crystal	space group	system	functional	remark	transition level ε(0/+) measured from the VBM [eV]
CsAuH4	C2/c	Ba on Au's site	ML-HSE06	further charges may be stable	3.0
Y4Hf3S12	P-1	yttrium vacancy	ML-r2SCAN with HSE06 band edges	further charges may be stable	0.8
La2O3	Pbcn	oxygen vacancy	ML-HSE06	further charges may be stable	4.3
HfO2	P21/c	tantalum incorporated on the hafnium sublattice	ML-PBE0	further charges may be stable	4.8
Ba2ZnN2	I4/mmm	Ba on Zn's site	ML-HSE06	further charges may be stable	0.5
NaHfZr2VN6	C222	sodium vacancy	ML-HSE06	further charges may be stable	0.2
In7GaO12	C2/c	Si on Ga's site	ML-HSE06	further charges may be stable	2.7
C6H5K2LiO7	P-1	hydrogen vacancy	ML-r2SCAN+rVV10 with HSE06 band edges	further charges may be stable	2.8
Ca2YVO6	Cmc21	dysprosium incorporated on the calcium sublattice	ML-HSE06	further charges may be stable; 4f levels left out	3.5
Co2Sb3As3	R-3	O on As's site	ML-HSE06	further charges may be stable	0.2
BN	P63/mmc	aluminum incorporated on the boron sublattice	ML-r2SCAN	further charges may be stable	0.3
CaIn2B9As2N	P63mc	bismuth incorporated on the indium sublattice	ML-HSE06	further charges may be stable	0.9